ML estimates for known or invented materials (not calculations).

| formula | symmetry | method | result |
|---|---|---|---|
| Ti4RuGe | P21/m | ML-r2SCAN | Im ε_inter at ħω = 2 eV 24.9 |
| NiZrF6 | R-3 | ML-r²SCAN+U shifted to the HSE06 gap | ideal PCE at 0.5 μm absorber thickness (direct transitions only) 0.0 % |
| Ga2VMoO6 | C2/c | ML-r²SCAN+U | largest spin magnetic moment in an atom-centered sphere 1.76 μB |
| SrGaN | C2/m | ML-r2SCAN | Im ε_inter at ħω = 5 eV 5.17 |
| CoCu2Ir2RuO9 | R-3 | ML-DD-r²SCANH with spin-orbit coupling | offset of the lowest direct gap above the band gap computed with DD-r²SCANH 0.063 eV |
| ordered Mg0.75Hg0.25Te | P-43m | ML-r2SCAN | volume per atom 34.2 Å³ per atom |
| Pm-3m YAg(100) on P63/mmc Hf2S(0001) | - | ML-r²SCAN+rVV10 | ΔΦ (film relative to the substrate) -1.00 eV |
| Ta6Si6Ag3RuAu3 | I-4m2 | ML-r2SCAN | absorptive part ε2 of the complex permittivity for 633 nm light 21.5 |